Machine-learning estimates (not first-principles results)

Ca3Ir/a-HfSiO4 interface, with 4.5 O/nm² at the interface by ML-r²SCAN (remark: a learned potential made the glass; this method failed a lab check) → effective workfunction Φ_eff 3.75 eV
GaAs0.5625Sb0.4375/In0.5625Al0.4375As0.75Sb0.25 on AlAs0.4375Sb0.5625(001) by ML-HSE06 + spin-orbit coupling (remark: this method failed a lab check) → hole barrier from GaAs0.5625Sb0.4375 into In0.5625Al0.4375As0.75Sb0.25 0.30 eV
K2Li2PaSe4 in Pnma by ML-r²SCAN+rVV10 → electron band mass 12.4 m₀
RuAl(110) bonded to InTaO4(010) by ML-r²SCAN+rVV10 with HSE06 band edges → Schottky barrier height for electrons 1.58 eV
tetragonal LaAg2BiS2Se2 in P4mm, #99 by ML-r²SCAN → m_h* 0.79 m₀
cubic MoRh2Cu in Pm-3m, #221 by ML-r²SCAN → ρ(300 K) 18.3 μΩ·cm
monoclinic BaHfMoN4 in P21/m, #11 by ML-r²SCAN → bulk modulus B 66 GPa
Os(0001) bonded to BeO(11−20) by ML-r²SCAN+rVV10 with HSE06 band edges → Schottky barrier height for electrons 5.44 eV